ML-r2SCAN gives cubic Ca$_3$Ni$_3$As$_4$ in I-43d, No. 220 a modulus of rigidity of 40.5 GPa.
ML-r2SCAN gives AgBeAsO4 in I-4 a modulus of rigidity of 34.1 GPa.